Machine-learning estimates for real and hypothetical materials (not first-principles results):

| Formula | Symmetry | Case | Method | Remark | Result |
|---|---|---|---|---|---|
| LaC8 | P6222 | - | ML-r²SCAN+rVV10 | - | Young's modulus of elasticity 270 GPa |
| monoclinic Ba$_{5}$Zn$_{9}$Si$_{6}$Pd$_{10}$ | No. 8 | - | ML-r²SCAN | - | lightness in the CIE L*a*b* color space 78 |
| cubic Na$_{2}$Mg$_{3}$Au$_{3}$ | No. 221 | - | ML-r²SCAN | - | plasmonic figure of merit −ε′/ε″ at 633 nm 2.1 |
| orthorhombic Ni(O$_{2}$)F | No. 20 | absolute temperature 300 K | ML-r²SCAN+U | - | median relaxation time of heat-carrying phonons 1.6 ps |
| monoclinic Zn$_{2}$CrFe$_{5}$Cu$_{2}$Ir$_{6}$ | No. 12 | - | ML-r²SCAN | - | C$_{44}$ 117 GPa |
| TmCu2Si2 | I4/mmm | - | ML-r²SCAN | - | A^U 0.14 |
| orthorhombic Ti$_{6}$BiSb | No. 38 | - | ML-r²SCAN | - | mean ε2 over 800–2500 nm (interband only, no Drude term) 38 |
| InAs/GaAs0.4375Sb0.5625 on GaSb(110) | - | - | ML-HSE06 + spin-orbit coupling | - | predicted band gap E$_{g}$ of InAs 0.26 eV |
| triclinic GaS$_{2}$ | No. 2 | absolute temperature 300 K | ML-r²SCAN+rVV10 | - | median group speed of heat-conducting phonon modes 2.4 km s⁻¹ |
| trigonal Sc$_{2}$TlAgSe$_{5}$ | No. 158 | - | ML-HSE | - | predicted minimum direct band gap with spin-orbit coupling 0.8 eV |
| Tl(0001)/rock salt-structured LiCl(110) stack | - | - | ML-r²SCAN+rVV10 | - | interlayer distance at the interface 3.2 Å |
| orthorhombic Yb$_{3}$As$_{6}$Al$_{5}$ | No. 71 | - | ML-r²SCAN | - | ω$_{p}$,min 0.6 eV |
| cubic NaSnBO$_{3}$ | No. 198 | - | ML-r²SCAN shifted to the HSE06 gap | - | predicted energy difference ΔE (absorption onset minus band gap) 0.08 eV |
| orthorhombic Sr$_{3}$CoP$_{3}$ | No. 64 | - | ML-r²SCAN + spin-orbit coupling | - | conduction-band spin splitting 0 meV |
| La2TaHg | P4/mmm | - | ML-r²SCAN | probably metallic, and in good metals electrons carry most of the heat | minimum lattice thermal conductivity 0.38 W/(m K) |
| tetragonal Ra$_{2}$BiCu$_{3}$O$_{6}$ | No. 123 | - | ML-r²SCAN | - | magnetic ordering temperature in the mean-field approximation 388 K |